The (331) surface of Co2ZnGe (Fm-3m) was studied in ML-r2SCAN+rVV10, where its surface energy equals 1.97 J/m2.
Within ML-r²SCAN, amorphous Y0.62Si0.19Ta0.19Ox (remark: a learned potential made the glass) is found to have a predicted gap with tail states of 4.16 eV.
amorphous Si0.62B0.22Ti0.16Ox was studied in ML-r2SCAN+rVV10 (remark: a learned potential made the glass), where its formation energy equals -2.92 eV/atom.
Within ML-r2SCAN+rVV10 with HSE06 band edges, Rh(001) on MgAl2O4(001) (spinel structure) is found to have an electron barrier of 3.58 eV.
Within ML-RPBE, a (001)-oriented orthorhombic Ti3Te18Nb3Hg5Cd surface (Cmm2) is found to have an adsorption energy of H by RPBE of 0.17 eV.
Within an ML model of a dielectric-dependent hybrid+SOC, the Ba0.5Sr0.5TiO3/BiScO3 heterojunction grown on SrTiO3(001) (remark: this method failed a lab check) is found to have a hole barrier from the first layer into the second of -0.74 eV.
Within ML-r2SCAN+rVV10, monoclinic Al3Tl12Si2N2F35 (C2/m) is found to have a predicted band gap of 2.75 eV.
amorphous Si37Sb12Te51 was studied in ML-r2SCAN+rVV10 (remark: a learned potential made the glass), where its formation energy equals 0.05 eV/atom.
Within ML-r²SCAN, orthorhombic CoGeO3 (Pbca) is found to have a bulk modulus of 124 GPa.
Within ML-HSE06+SOC, the Al0.9375Ga0.0625As/In0.5Al0.5As0.125P0.875 heterojunction grown on GaAs(001) (remark: this method failed a lab check) is found to have an electron barrier from the first layer into the second of 0.02 eV.
Within ML-r2SCAN+rVV10, monolayer α-In2Se3 (octahedral In down) on IrTe2 is found to have a unrelaxed work of separation of 0.33 J/m².
amorphous B0.41Zr0.31La0.28Ox was studied in ML-r2SCAN+rVV10 (remark: a learned potential made the glass), where its formation energy equals -3.33 eV/atom.
Nb incorporated on the Sn sublattice (NbSn) in tetragonal Cu2CdSnS4 (I-42m) was studied in ML-r2SCAN+rVV10 with HSE06 band edges (remark: further charges may be stable), where its transition level above valence band (0/-1) equals 1.26 eV.
monoclinic Rb5OsO6 (C2/m) was studied in ML-r²SCAN, where its hole mass equals 13.9 m_e.
the LaAlO3/BaHf0.25Ti0.75O3 heterojunction grown on Y0.5Bi0.5Sc0.75Lu0.25O3(001) was studied in an ML model of a dielectric-dependent hybrid+SOC (remark: this method failed a lab check), where its hole barrier from the first layer into the second equals 0.13 eV.
a (111)-oriented monoclinic Cr3SiSn3Sb2O17 surface (P21/m) was studied in ML-r²SCAN, where its ionization energy equals 6.02 eV.